Approximate values: calculated results with some random noise added.

The approximate DFT (r2SCAN) functional places the interface segregation energy with respect to a bulk-like site in Si₀.₅Ge₀.₅ for Br_i at the Si₀.₅Ge₀.₅/Ge(001) heterointerface (sheet concentration of 1.55×10¹⁴ atoms/cm²) (remark: the alloy is an ordered stand-in) at about -0.1 eV.
Using approximate hybrid DFT (HSE06), we find that the pairing energy for neutral pair from neutral constituents (positive = bound) for substitutional carbon on the aluminum site next to substitutional gallium on the aluminum site in α-Al₂O₃ is about 0.30 eV.
The value we adopt for the approximate HSE06 + spin-orbit coupling change in electron barrier height (ΔΦ_B,n) of Sn for Ge in plane 1 (site 3, with 1 Ti, 2 Ge and 1 Si as neighbours) at a contact of amorphous Ti0.33(Si,Ge)0.67 on Si0.5Ge0.5, sample 2 is 0.0 eV.
The predicted (+7/+5) defect level above the top of the valence band for substitutional carbon on the oxygen site next to substitutional silicon on the indium site in bixbyite In₂O₃ (remark: the host may rearrange around C_O–Si_In(+7); C_O–Si_In(+7) may not be converged; C_O–Si_In(+5) has rearranged away from the named sites; C_O–Si_In(+5) may not be converged), using approximate hybrid DFT (HSE06), is 1.49 eV.
Our approximate DFT (r2SCAN) estimate of the barrier to long-range migration in three dimensions for Cl migration by the interstitial mechanism in BAs (F-43m, zinc-blende, charge -1) is about 2.04 eV.
Property: segregation energy with respect to a bulk site; system: wide sample 4 of the a-Ti₀.₅₀(Si,Ge)0.50/Si₀.₅Ge₀.₅ interface with the Ge atom at film site 6 replaced by P (coordination shell of 5 Ti, 1 Ge and 1 Si); approximate r2SCAN (VASP, relaxed, cutoff ev: 420, datasets: semicore) value: about -1.08 eV.
Our approximate hybrid DFT (HSE06) estimate of the metastable (0/-1) defect level above the top of the valence band for substitutional calcium on the hafnium site next to substitutional tin on the hafnium site in monoclinic HfO₂ (remark: the host may rearrange around Ca_Hf–Sn_Hf(0)) is about 1.73 eV.
Estimated (0/-1) defect level above the top of the valence band for C on N's site next to Sc on Al's site in wurtzite AlN (P63mc) (approximate PBE0): 2.23 eV.
The short answer is that the approximate hybrid DFT (HSE06) highest solute-jump saddle-point energy E_sp for P migration by the vacancy mechanism in SiC (P63mc, 4H, on Si's site, paired with a vacancy of Si, charge -2, unpaired electrons: 1) is about 4.00 eV.
For the Rh Σ19(331) GB + S (interstitial, site 1), the approximate r2SCAN (Ansatz, on a learned potential's structure, mesh ang: 20) E_seg per defect is about -1.19 eV.
With exchange and correlation described by approximate hybrid DFT (HSE06), the pairing energy for neutral pair from neutral constituents (positive = bound) for As on Te's site next to Cl on Te's site in zinc-blende CdTe (F-43m) is about 1.5 eV.
Going by approximate r2SCAN (Ansatz, unrelaxed), the change in electron barrier height (ΔΦ_B,n) for an amorphous Ti₀.₅₀(Si,Ge)0.50 contact on Si₀.₅Ge₀.₅ (sample 4) with B next to 1 Ti, 2 Ge and 1 Si atoms at void site 3 of the film should be 0.10 eV.
The pairing energy for Sc_Al⁰ + V_Al⁻³ ⇌ (Sc_Al-V_Al)⁻³ (positive = bound) that approximate hybrid DFT (HSE06) assigns to Sc on Al's site next to a vacancy of Al in wurtzite AlN (P63mc) (remark: Sc_Al–v_Al can rearrange into a lower defect; v_Al can rearrange into a lower defect) is -0.04 eV.
For a system consisting of monolayer MgI₂ stacked on monolayer PbI₂, the approximate r2SCAN+rVV10 with HSE06 band edges conduction band step from the bottom layer to the top layer is about 1.7 eV.
Property: relative energy (Ge site in the 2nd atomic layer of Si₀.₅Ge₀.₅ vs. main interface site); system: Se substituting for Ge or Si at the interface between Si₀.₅Ge₀.₅ and the Ge(001) substrate (sheet concentration of 1.55×10¹⁴ atoms/cm²) (remark: the alloy is an ordered stand-in); approximate DFT (r2SCAN) value: about 0.0 eV.
For a system consisting of substitutional magnesium on the boron site next to a boron vacancy in h-BN (remark: Mg_B–v_B(0) can rearrange into a lower defect; Mg_B–v_B(0) has rearranged away from the named sites; Mg_B–v_B can rearrange into a lower defect; v_B can rearrange into a lower defect), the approximate hybrid DFT (HSE06) pairing energy for neutral pair from neutral constituents (positive = bound) is 3.6 eV.
